Estimates, from a fitted model

# ML-estimated electron work function [electron volts]; ML-estimated Young's modulus [gigapascals]; ML-estimated energy of formation [eV/atom]
C2/m Sc3Te4 = 4.40 75 -1.4
Pr₀.₇La₀.₃ = 3.00 37 -0.06
Pm-3m B6La0.68Sr0.32 = 2.53 310 -0.49
SnH₅S₂C₆N₅ = 5.02 13 0.16
Hg₀.₈Na₀.₂ = 3.77 22 -0.19
Cu₂GePb₄S₇ = 5.08 48 -0.46
La0.743Fe1.6Co2.4Sb12 = 4.56 140 -0.22
Br₇Dy₂K = 4.44 20 -2.1
Bi₂CaS₄ = 4.78 54 -0.9
Pnma TaGe = 4.54 220 -0.33
BaRb₂Te₂ = 3.02 20 -1.5
BaBiTe₂.₉₈Se₀.₀₂ = 4.56 46 -0.9
BaNi = 2.29 31 -0.05
GeRb₂Te₃ = 4.22 16 -0.75
Ta0.6Mn0.4B1.92 = 4.77 470 -0.59
TaAs₁.₉₂P₀.₀₈ = 5.19 250 -0.53
CuFe₂S₄ = 5.26 90 -0.53
BaCuNSe = 3.66 65 -0.76
I6Rb2Se = 5.13 15 -0.72
AlBr₅N₂S₂Se = 5.07 14 -0.30
Re0.29W0.71C = 4.93 652 -0.19
Na₂O₉Sb₄SeSr₃ = 4.16 58 -2.1
VGe2 = 4.64 250 -0.17
LaB5.3912Al0.4688 = 2.88 310 -0.54